Surrogate-model predictions

crystal & space group & system & functional & remark & result \\
\hline
monoclinic HfO$_{2}$ & - & hydrogen–copper complex (H$_\text{i}$–Cu$_\text{i}$) & ML-estimated HSE06 & - & pair binding energy (energy released on pairing) for (Cu$_\text{i}$-H$_\text{i}$)[0] formed from Cu$_\text{i}$[+1] + H$_\text{i}$[−1] 0.84 eV \\
diamond (C) & - & phosphorus–fluorine complex (P$_\text{C}$–F$_\text{C}$) & estimated HSE06 & shallow levels aren't counted & transition level ε(+2/+1) measured from the VBM 0.91 eV \\
zinc-blende Si$_{0.5}$Ge$_{0.5}$ & F-43m, No. 216 & phosphorus–magnesium complex (P$_\text{Ge}$–Mg$_\text{Ge}$), ordered alloy & ML-predicted HSE06 & shallow levels aren't counted & transition level ε(+1/−1) measured down from the CBM 1.07 eV \\
ordered Hf$_{0.5}$Zr$_{0.5}$O$_{2}$ & Pc, No. 7 & gallium–iron complex (Ga$_\text{Zr}$–Fe$_\text{Zr}$), ordered alloy & ML-predicted HSE06 & - & pair binding energy (energy released on pairing) for (Fe$_\text{Zr}$-Ga$_\text{Zr}$)[+1] formed from Fe$_\text{Zr}$[+1] + Ga$_\text{Zr}$[0] 0.37 eV \\